Machine-learning estimates, not calculations

HfSiO4 (I41/amd), Te on O's site next to Zr on Hf's site / surrogate HSE06 / pair binding energy for n-type limit, E_F = E_c (energy cost of separating the pair) -0.24 eV
cubic yttria (Ia-3, cubic), pair made of In substituting for Y and N substituting for O / estimated HSE06 / pair binding energy for In(Y)× + N(O)× → (In(Y)-N(O))× (energy cost of separating the pair) 0.41 eV
h-BN (P63/mmc), Ca on B's site next to interstitial Cr / ML-HSE06 / pair binding energy for Ca(B)′ + Cr(i)• → (Ca(B)-Cr(i))× (energy cost of separating the pair) 2.19 eV
alpha-gallium(III) nitride, pair made of Br substituting for N and F substituting for N / ML-predicted HSE06 / pair binding energy for Br(N)•• + F(N)•• → (Br(N)-F(N))•••• (energy cost of separating the pair) -1.42 eV
polar orthorhombic hafnia (Pca21, orthorhombic), pair made of Re substituting for Hf and Sr substituting for Hf / surrogate HSE06 / pair binding energy for Re(Hf)•• + Sr(Hf)′′ → (Re(Hf)-Sr(Hf))× (energy cost of separating the pair) 0.98 eV
zinc blende gallium(III) arsenide, pair made of Ag substituting for Ga and the Fe interstitial / ML-estimated HSE06 / pair binding energy for Ag(Ga)′ + Fe(i)• → (Ag(Ga)-Fe(i))× (energy cost of separating the pair) 0.69 eV
wurtzite aluminum nitride, pair made of Zr substituting for Al and the Be interstitial / estimated HSE06 / pair binding energy for neutral pair from neutral constituents (energy cost of separating the pair) 1.05 eV
β-Ga2O3 (C2/m), La on Ga's site next to interstitial Ni / ML-estimated HSE06 / pair binding energy for La(Ga)× + Ni(i)• → (La(Ga)-Ni(i))• (energy cost of separating the pair) 0.07 eV